Rough figures, taken from calculations and perturbed at random.

Method: approximate r2SCAN (VASP, relaxed, k points: 4, spin orbit: False); property: electron SBH shift; structure: Ga for Si in plane 4 (site 1, with 4 Si as neighbours) at a contact of amorphous Ti0.50Si0.50 on Si, sample 11; value: about 0.30 eV.
In approximate HSE06 + spin-orbit coupling, the electron SBH shift associated with the sulfur atom replacing silicon at film site 6, with 7 titanium and 2 silicon neighbours, in wide sample 3 of an amorphous Ti₀.₅₀Si₀.₅₀ contact to silicon is 0.0 eV.
Going by approximate HSE06 + spin-orbit coupling, the electron SBH shift for Sb substituting for Si in plane 2 (site 2, 4 Si neighbors) at the a-Ti₀.₅₀Si₀.₅₀/Si interface, sample 10 should be about -0.3 eV.
With the approximate r2SCAN (Ansatz, on VASP's structure, force limit: 0.01) functional, the electron SBH shift for the C-on-Si substitution with 8 Ti and 1 Si neighbours in the film of the a-Ti₀.₅₀Si₀.₅₀-on-Si contact (site 12, sample 18) works out to about -0.13 eV.
The approximate HSE06 + spin-orbit coupling result for the electron SBH shift of the aluminum impurity occupying silicon site 6, surrounded by 9 Ti, in an amorphous Ti₀.₆₂Si₀.₃₈ contact layer on silicon (sample 2) is 0.08 eV.
Here the electron SBH shift for B substituting for Si in plane 4 (site 4, 4 Si neighbors) at the a-Ti₀.₅₀Si₀.₅₀/Si interface, sample 9 is given by approximate r2SCAN (VASP, relaxed) as 0.50 eV.
Within approximate HSE06 + spin-orbit coupling, the electron SBH shift for substitutional Se on Si site 3 (1 Ge and 3 Si neighbours) in plane 5 of the a-Ti₀.₅₀(Si,Ge)0.50/Si₀.₅Ge₀.₅ contact (wide sample 3) comes to about -0.7 eV.
Approximate HSE06 + spin-orbit coupling puts the electron SBH shift for the Ga-doped a-Ti₀.₅₀(Si,Ge)0.50/Si₀.₅Ge₀.₅ contact (sample 1, dopant on Ge site 4 in plane 3, with 2 Ge and 2 Si neighbors) at 0.67 eV.
Turning to In for Si in plane 1 (site 1, with 4 Si as neighbours) at a contact of amorphous Ti0.50Si0.50 on Si, wide sample 7, the approximate r2SCAN (VASP, unrelaxed, spin orbit: False) electron SBH shift amounts to 0.11 eV.
Our approximate r2SCAN (VASP, relaxed) estimate of the electron SBH shift for S_Ge at the a-Ti₀.₅₀(Si,Ge)0.50/Si₀.₅Ge₀.₅ interface (layer 1, site 4, neighbors: 1 Ti + 1 Ge + 2 Si, sample 15) is about -0.5 eV.
Evaluating the electron SBH shift for antimony incorporated interstitially in an amorphous Ti₀.₅₀(Si,Ge)0.50 film contacting Si₀.₅Ge₀.₅ (site 1 of sample 21, with 3 titanium, 4 germanium and 4 silicon neighbors) with approximate r2SCAN (VASP, relaxed) gives 0.08 eV.
Method: approximate r2SCAN (VASP, unrelaxed); property: electron SBH shift; structure: the a-Ti₀.₆₂(Si,Ge)0.38/Si₀.₅Ge₀.₅ junction (sample 2) with one Ge atom of the amorphous film (site 6, next to 6 Ti and 1 Si) replaced by As; value: about -0.1 eV.
Based on approximate r2SCAN (Ansatz, unrelaxed, k points: 4), the electron SBH shift for the B_Si defect coordinated to 1 Zr and 3 Si at site 2 in plane 1 of Si/a-Zr₀.₅₀Si₀.₅₀ junction sample 3 is estimated at about 0.2 eV.
Evaluating the electron SBH shift for Sn for Si in plane 5 (site 1, with 3 Ge and 1 Si as neighbours) at a contact of amorphous Ti0.50(Si,Ge)0.50 on Si0.5Ge0.5, sample 13 with approximate HSE06 + spin-orbit coupling gives about 0.02 eV.
In this work, the electron SBH shift for B substituting for Si in plane 3 (site 1, 4 Si neighbors) at the a-Ti₀.₅₀Si₀.₅₀/Si interface, sample 11 at the approximate HSE06 + spin-orbit coupling level is about 0.3 eV.
In approximate HSE06 + spin-orbit coupling, the electron SBH shift associated with B for Ge in plane 4 (site 3, with 2 Ge and 2 Si as neighbours) at a contact of amorphous Ti0.50(Si,Ge)0.50 on Si0.5Ge0.5, sample 1 is about 1.12 eV.
